Rough figures, taken from calculations and perturbed at random.

In the case of vacancy-assisted diffusion of substitutional Sr on Hf sites in polar orthorhombic hafnium oxide (6- charge state), the upper bound for the barrier height of long-range 3-D migration from approximate r2SCAN is 3.6 eV.
Method: approximate r2SCAN; property: upper bound for the barrier height of long-range 3-D migration; structure: Se migration by the vacancy mechanism in InGaAs2 (P-4m2, ordered zinc-blende, on As's site, paired with a vacancy of As, charge +2) (remark: The guest and the vacancy have formal charges of one sign, so they may repel, and be kept together only by the definition); value: about 2.2 eV.
Approximate r2SCAN predicts the upper bound for the barrier height of long-range 3-D migration for vacancy-assisted diffusion of substitutional Si on Al sites in θ-alumina (2- charge state) to be about 3.5 eV.
In this work, the upper bound for the barrier height of long-range 3-D migration for interstitial W diffusion in rutile germanium dioxide (6+ charge state) (remark: r2SCAN's barrier changed by -0.87 eV from the smaller supercell to the larger, so it may not be converged in the cell's size; In r2SCAN a form with the displaced host atom further from the guest, or the host further rearranged, lies up to 0.9 eV below the lowest compact form) at the approximate r2SCAN level is 2.1 eV.
Estimated upper bound for the barrier height of long-range 3-D migration for interstitial Zr diffusion in rhombohedral yttrium oxyfluoride (4+ charge state) (remark: In r2SCAN the search met a form with two or more host atoms on other elements' sites, 3.4 eV under the path's top; The lowest form's or the saddle's largest moves, in the smaller cell and then in HSE06, add up to over 0.8 Å, so HSE06's value is less sure) (approximate r2SCAN): about 4.8 eV.
The short answer is that the approximate r2SCAN upper bound for the barrier height of long-range 3-D migration for interstitial In diffusion in monoclinic zirconia (3+ charge state) is about 2.39 eV.
If you need the upper bound for the barrier height of long-range 3-D migration for interstitial Zr diffusion in 4H-silicon carbide (4+ charge state), approximate r2SCAN gives 3.03 eV.
Using approximate r2SCAN, we find that the upper-bound migration energy E_m parallel to the (1 0 0) plane for interstitial Fe diffusion in θ-alumina (3+ charge state, unpaired electrons: 5) is 0.7 eV.
The approximate r2SCAN prediction for the upper bound for the barrier height of long-range 3-D migration of interstitial Ar diffusion in hexagonal lanthanum oxide (neutral charge state) is 2.4 eV.
